Estimates, from a fitted model

Columns: ML-estimated band-gap energy [eV]; ML-estimated high-frequency dielectric constant
H$_{3}$Sc 2.38 7.4
LiErZnTe$_{3}$ 1.48 7.7
Ba$_{3}$Sr$_{2}$V$_{3}$Bi$_{2}$O$_{9}$ 0.57 6.8
Fe$_{5}$Ga$_{6}$O$_{14}$ 2.56 3.97
HgPbSe$_{3}$ 1.06 11.7
CsTl$_{0.855}$I$_{0.045}$Cl$_{3}$ (space group Fm$\bar{3}$m, No. 225) 2.45 3.58
LiNd$_{4}$GdS$_{4}$O$_{20}$ 6.73 3.10
V$_{2}$W$_{3}$O$_{13}$ 1.73 3.93
K$_{6}$Ta$_{1.54}$Nb$_{2.46}$S$_{25}$ 1.97 4.95
Ni$_{2}$TeIr$_{3}$O$_{9}$ 1.58 6.8
Ga$_{3}$H$_{7}$C$_{2}$S 4.03 3.53
Gd2Tc2O7 (space group Fd-3m) 1.34 6.1
K$_{2}$ReF$_{9}$ 3.53 2.13
Ru2WO6 0.70 11.3
CsSrPO4 7.21 2.78
K$_{0.2}$Na$_{1.8}$Sn$_{2}$Hg$_{3}$S$_{8}$ 2.44 5.5
potassium lanthanum tetraphosphate 7.82 2.61
CVO$_{4}$ 2.16 3.80
Sr$_{2}$Nb$_{2}$O$_{4.2}$Te$_{2.8}$ 0.92 7.4
NaBr$_{0.1}$I$_{0.9}$O$_{3}$ 4.24 3.07
LaBiTe2O 0.48 18.5
Li$_{3}$Ga$_{2}$Bi$_{3}$Te$_{9}$ 0.44 12.5
LuSBr 3.94 4.40
LiNbTl$_{2}$O$_{6}$ (space group P2$_{1}$/c, No. 14) 2.72 5.4
Na$_{4}$Cu$_{4}$Cl$_{10}$O 2.30 3.02
Cu$_{2}$Ga$_{2}$GeS$_{6}$ 2.28 6.3
Cd$_{4}$NaScSe$_{4}$Te$_{2}$ 1.74 6.5
NaBSe$_{2}$ 2.78 4.57
AgAl0.97Ga0.03S2 3.26 5.0
Ta$_{0.6}$Au$_{2.4}$S$_{4}$ 1.15 8.9
Rb$_{1.2}$Gd$_{0.28}$Nb$_{0.72}$Cl$_{6}$ 2.85 3.24
Sr2TbTaO6 4.47 4.03